- orthorhombic dicesium trisulfide in Cmc2₁: ML-r2SCAN+rVV10 hole eff. mass (c direction) 5 m_e